Surrogate-model predictions for materials that may not exist (not first-principles results).

[ML-PBE0] tetragonal SnO2 (space group P4_2/mnm), europium substituting for tin (Eu_Sn) (remark: further charges may be stable): (0/−) thermodynamic transition level above the valence band edge = 1.92 eV
[ML-HSE06] orthorhombic Sr4AgAuO6 (space group Cmcm), chlorine substituting for oxygen (Cl_O) (remark: further charges may be stable): (0/−) thermodynamic transition level above the valence band edge = 2.16 eV
[ML-r2SCAN+rVV10 with HSE06 band edges] HfP2S6 (space group Fdd2), As on S's site (remark: further charges may be stable): (0/−) thermodynamic transition level above the valence band edge = 1.80 eV
[ML-r2SCAN with HSE06 band edges] La2O2Te (space group I4/mmm), Mg on La's site (remark: further charges may be stable): (0/−) thermodynamic transition level above the valence band edge = 0.01 eV
[ML-r2SCAN with HSE06 band edges] orthorhombic AgNiLuS3 (space group P2_12_12_1), nickel on the silver site (Ni_Ag) (remark: further charges may be stable): (0/−) thermodynamic transition level above the valence band edge = 1.58 eV
[ML-HSE06] orthorhombic Ra2CdAs2 (space group Cmc2_1), carbon substituting for arsenic (C_As) (remark: further charges may be stable): (0/−) thermodynamic transition level above the valence band edge = 0.55 eV
[ML-r2SCAN with HSE06 band edges] chalcopyrite CuBS2, nitrogen substituting for sulfur (N_S) (remark: further charges may be stable): (0/−) thermodynamic transition level above the valence band edge = 0.37 eV
[ML-HSE06] tetragonal Al2GeSe (space group I-42d), magnesium substituting for aluminum (Mg_Al) (remark: further charges may be stable): (0/−) thermodynamic transition level above the valence band edge = 0.73 eV